crystalline Ru3Pd on amorphous Al2O3 by ML-r2SCAN (remark: a learned potential made the glass; this method failed a lab check) -> effective workfunction Φ<sub>eff</sub> 4.96 eV